Machine-learning estimates for real and hypothetical materials (not calculations).

Compound & Functional & Remark & Static dielectric constant \\
\hline
melt-quenched amorphous In–Ge–Te (18 at.% In, 31 at.% Ge and 51 at.% Te) & ML-r²SCAN & a learned potential made the glass & 28 \\
melt-quenched amorphous TaBaOx (Ta:Ba = 66:34) & ML-r²SCAN & a learned potential made the glass & 15 \\
melt-quenched amorphous lanthanum boron oxide (La0.82B0.18O1.5) & ML-r²SCAN & a learned potential made the glass & 24 \\
amorphous Nb76Te24 oxide & ML-r²SCAN & a learned potential made the glass & 25 \\
melt-quenched amorphous Zn-Zr-Al-O-N (cation ratio Zn:Zr:Al = 72:15:13, N/(N+O) = 0.54) & ML-r²SCAN & a learned potential made the glass & 16 \\
melt-quenched amorphous HfAlTiOx (Hf:Al:Ti = 41:34:25) & ML-r²SCAN & a learned potential made the glass & 17 \\
melt-quenched amorphous NbTiLaOx (Nb:Ti:La = 46:38:16) & ML-r²SCAN & a learned potential made the glass & 27 \\
amorphous Na35Ti33Si32 oxide & ML-r²SCAN & a learned potential made the glass & 10 \\
amorphous Si51Al39B10 oxynitride with 34% N & ML-r²SCAN & a learned potential made the glass & 6.9 \\
melt-quenched amorphous In–Ga–S (51 at.% In, 5 at.% Ga and 44 at.% S) & ML-r²SCAN & a learned potential made the glass & 22 \\
amorphous Si81Ca12Fe7 oxynitride with 60% N & ML-r²SCAN & a learned potential made the glass & 9 \\
melt-quenched amorphous Si-La-O-N (cation ratio Si:La = 93:7, N/(N+O) = 0.11) & ML-r²SCAN & a learned potential made the glass & 5.4 \\